# Machine-learning estimates for known or invented materials (not calculations)

Calculations on MgSn2F6 (space group P21/c) with ML-r2SCAN meta-GGA yield a hole mass of 3.7 m_e.

Calculations on Pt3Sn(111) on top of Ti2N(111) (anti-rutile type) with ML-r2SCAN+rVV10 (remark: this method failed a lab check) yield a work of separation of 3.42 J/m².

With ML-HSE06 + spin-orbit coupling, we obtain for the interface of AlAs with Zn0.4375Cd0.1875Mg0.375S grown on ZnSe(001) (remark: this method failed a lab check) an electron barrier from the first layer into the second of -0.15 eV.

With ML-DD-RSH-CAM, we obtain for Ti on Ta's site in Ag7TaS6 (space group Pc) (remark: further charges may be stable) a transition level above valence band (0/-1) of 0.15 eV.

With ML-r2SCAN with hybrid band edges, we obtain for a La0.8B0.2O1.5 gate dielectric on GaN (remark: a learned potential made the glass; this method failed a lab check) an electron barrier of 2.00 eV.

With ML-r2SCAN+D4, we obtain for Ba1 S3 Se3 W2 (space group Pmmn) a bulk modulus of 41.4 GPa.

Calculations on Ag2 Mg1 O3 Se1 Sn1 (space group Cm) with ML-r2SCAN+rVV10 (remark: without LO-TO splitting) yield a highest zone-center phonon frequency of 638 cm-1.

Calculations on the Ba8 Co1 Ga12 Pt2 Sr4(010) surface (space group P1) with ML-r2SCAN meta-GGA yield a work function of 2.21 eV.

With ML-HSE06 hybrid DFT, we obtain for the Hf1 Mg1 N2(11-20) surface (space group R-3m) (from the bulk band edges) an ionization energy of 4.60 eV.

Calculations on the (131) surface of BaGe2Te5 (space group Cmce) (from the bulk band edges) with ML-HSE06 hybrid DFT yield an ionization energy of 5.04 eV.

Calculations on Bi1 O6 Ta2 (space group P42/mnm) with ML-r2SCAN+U yield a mean linear thermal expansion at 300 K of 5.9 ppm/K.

Calculations on ZrPtCu (space group Cmcm) with ML-r2SCAN meta-GGA yield a shear modulus of 63 GPa.